Rough figures, taken from calculations and perturbed at random.

The approximate DFT-HSE06 association energy (positive = bound) for neutral defects for an arsenic atom occupying a silicon lattice site adjacent to a hafnium atom occupying a silicon lattice site in α-quartz silica is 0.34 eV.
The approximate DFT-HSE06 number for the (+1/-1) defect level above the top of the valence band of a fluorine atom occupying an oxygen lattice site adjacent to interstitial oxygen in monoclinic gallium oxide (remark: the host may rearrange around F_O–O_i(+1); F_O–O_i(-1) has rearranged away from the named sites) is 1.81 eV.
For diffusion of zinc-site titanium via zinc vacancies in zinc-blende ZnS (q=0), approximate DFT-HSE06 gives the 3D migration barrier as 0.45 eV.
The predicted unrelaxed work of separation W_sep for 1L PtTe2 supported on Sb (0001), using approximate r2SCAN+rVV10, is about 0.63 J/m².
The Schottky barrier height for electrons that approximate r2SCAN with HSE06 band edges assigns to a Be/InAlP2 (110) Schottky junction (remark: this method failed a lab check: a barrier's change between two contacts on one III–V crystal; this method failed a lab check: a barrier's change between two nitrides or other such compounds on Si or Ge) is about 0.90 eV.
The site energy when replacing nitrogen in the interior of AlN, with the main interface site taken as zero that approximate DFT-r2SCAN assigns to oxygen occupying the nitrogen site at the boundary between the AlN layer and the underlying GaN(0001) (2.85×10¹⁴ per cm²) is 0.4 eV.
Q: What is the approximate r2SCAN with HSE06 band edges Schottky barrier height for electrons for ZrSi2 on AlGaAs2(110) (remark: this method failed a lab check: a barrier's change between two contacts on one III–V crystal; this method failed a lab check: a barrier's change between two nitrides or other such compounds on Si or Ge)? A: 0.8 eV.
If you need the (0/-1) defect level above the top of the valence band for a magnesium atom occupying a hafnium lattice site adjacent to an yttrium atom occupying a hafnium lattice site in ordered Hf0.5Zr0.5O2 (Pc, an ordered alloy) (remark: Mg_Hf–Y_Hf can rearrange into a lower defect), approximate PBE0 gives 1.24 eV.
With approximate DFT-HSE06, the association energy (positive = bound) for neutral defects for a niobium atom occupying a zirconium lattice site adjacent to a hydrogen interstitial in m-zirconia is about 1.3 eV.
For N substituting for Ge or Si at the Si0.75Ge0.25/Si(001) heterointerface (1.69×10¹⁴ per cm²) (remark: another sort of site lies lower; the alloy is an ordered stand-in; a nearly equal site gives another shift), we find the approximate DFT-HSE06 energy of segregation from the silicon interior to the interface to be about -0.20 eV.
If approximate DFT-r2SCAN is used for nickel containing dissolved carbon at 650 kelvin, the resulting ΔG_seg at grain boundaries is -1.05 eV.
